non-crystalline ZrCoSe (atomic ratio Zr:Co:Se = 41:15:44) by ML-r2SCAN+rVV10 (remark: a learned potential made the glass) -> bond length averaged over all bonds 2.742 Å
a-CoZrP (atomic ratio Co:Zr:P = 60:17:23) by ML-DFT (r2SCAN) (remark: a learned potential made the glass) -> bond length averaged over all bonds 2.602 Å
amorphous Al64Ti22Si14 oxide by ML-r2SCAN+rVV10 (remark: a learned potential made the glass) -> bond length averaged over all bonds 1.819 Å
amorphous Na71Ta15Al14 oxide by ML-r2SCAN+rVV10 (remark: a learned potential made the glass) -> bond length averaged over all bonds 2.270 Å
amorphous Fe73Sr18Si9 by ML-DFT (r2SCAN) (remark: a learned potential made the glass) -> bond length averaged over all bonds 2.845 Å
non-crystalline Sn$_{27.7}$Ge$_{3.4}$Y$_{1.7}$Al$_{1}$O$_{66.2}$ by ML-r2SCAN+rVV10 (remark: a learned potential made the glass) -> bond length averaged over all bonds 2.057 Å
amorphous Co-Zr-B-Fe alloy (18 at.% Zr, 13 at.% B and 8 at.% Fe, balance Co) by ML-DFT (r2SCAN) (remark: a learned potential made the glass) -> bond length averaged over all bonds 2.577 Å
non-crystalline Zn$_{32.7}$Ge$_{8.8}$Zr$_{2.7}$O$_{55.8}$ by ML-r2SCAN+rVV10 (remark: a learned potential made the glass) -> bond length averaged over all bonds 1.957 Å